Machine-learning estimates, not calculations

At the ML-predicted r2SCAN+rVV10 level, Mo$_{2}$C(010)/CoSn$_{2}$(100) shows a work of separation of 2.67 J/m².

At the ML-predicted r2SCAN+rVV10 level, TaMoN(001)/α-W(111) shows a work of separation of 2.72 J/m².